| compound | method | remark | estimated Tauc gap energy E_T [eV] |
|---|---|---|---|
| amorphous Al41Hf37Si22 oxide | ML-r2SCAN with HSE06's shift | a learned potential made the glass; this method failed a lab check | 5.93 |
| glassy Hf₂₃.₅Si₆.₁Al₄.₄O₆₅.₉ | ML-r2SCAN with HSE06's shift | a learned potential made the glass; this method failed a lab check | 5.70 |
| amorphous Hf59Al29Ti6Si6 oxide | ML-r2SCAN with HSE06's shift | a learned potential made the glass; this method failed a lab check | 4.47 |
| glassy Si₂₆.₃Sn₅.₁B₂.₄O₆₆.₃ | ML-r2SCAN with HSE06's shift | a learned potential made the glass; this method failed a lab check | 5.07 |
| glassy Zn₁₆.₁Ga₈.₈Si₈Hf₇.₂O₅₉.₈ | ML-r2SCAN with HSE06's shift | a learned potential made the glass; this method failed a lab check | 4.09 |
| amorphous P48Hf34Sc18 oxide | ML-r2SCAN with HSE06's shift | a learned potential made the glass; this method failed a lab check | 6.20 |
| glassy titanium-arsenic-tellurium (45 at.% Ti, 30 at.% As and 25 at.% Te) | ML-r2SCAN with HSE06's shift | a learned potential made the glass; this method failed a lab check | 1.84 |
| glassy Si₁₆.₅P₁₀.₁Zr₅.₁O₆₈.₄ | ML-r2SCAN with HSE06's shift | a learned potential made the glass; this method failed a lab check | 6.04 |
| glassy germanium-arsenic-selenium (31 at.% Ge, 21 at.% As and 48 at.% Se) | ML-r2SCAN with HSE06's shift | a learned potential made the glass; this method failed a lab check | 1.18 |
| glassy germanium-tellurium-selenium (10 at.% Ge, 49 at.% Te and 41 at.% Se) | ML-r2SCAN with HSE06's shift | a learned potential made the glass; this method failed a lab check | 0.81 |
| glassy La₁₉.₉Al₁₀Si₈.₄O₆₁.₇ | ML-r2SCAN with HSE06's shift | a learned potential made the glass; this method failed a lab check | 5.89 |
| amorphous Au71Te16La13 oxide | ML-r2SCAN with HSE06's shift | a learned potential made the glass; this method failed a lab check | 3.19 |
| glassy Ca₂₁Ti₁₀.₉Al₁₀.₁O₅₈ | ML-r2SCAN with HSE06's shift | a learned potential made the glass; this method failed a lab check | 4.83 |
| glassy Hf₂₁.₃Al₁₈.₁O₄₂.₄N₁₈.₂ | ML-r2SCAN with HSE06's shift | a learned potential made the glass; this method failed a lab check | 3.98 |
| glassy Si₂₀.₆Al₁₂.₁Ba₄O₆₃.₃ | ML-r2SCAN with HSE06's shift | a learned potential made the glass; this method failed a lab check | 6.53 |
| glassy Si₁₉.₇Ca₁₈.₅Mg₂O₅₉.₈ | ML-r2SCAN with HSE06's shift | a learned potential made the glass; this method failed a lab check | 6.26 |